{"formula": "Sc25Sn2B36Te5", "sg": "P6_3/mmc, hexagonal", "xc": "ML-DFT-r2SCAN", "bulk modulus [GPa]": 146}
{"formula": "Sr3N2", "sg": "I4/mmm", "xc": "ML-DFT-r2SCAN", "bulk modulus [GPa]": 55}
{"formula": "ordered ZrSn0.75Ge0.25Se3S", "sg": "P-1, triclinic", "xc": "ML-r2SCAN+rVV10", "bulk modulus [GPa]": 28.6}
{"formula": "Sr3P2H4", "sg": "C2/m, monoclinic", "xc": "ML-r2SCAN+rVV10", "bulk modulus [GPa]": 35.8}
{"formula": "Ag3RhF6", "sg": "Amm2", "xc": "ML-DFT-r2SCAN", "bulk modulus [GPa]": 61}
{"formula": "ZrZnBe", "sg": "Cmcm", "xc": "ML-DFT-r2SCAN", "bulk modulus [GPa]": 118}
{"formula": "SrCaSiTe3O13", "sg": "Pbcm, orthorhombic", "xc": "ML-DFT-r2SCAN", "bulk modulus [GPa]": 119}
{"formula": "TaMoSi2Sb2", "sg": "P2/c", "xc": "ML-DFT-r2SCAN", "bulk modulus [GPa]": 135}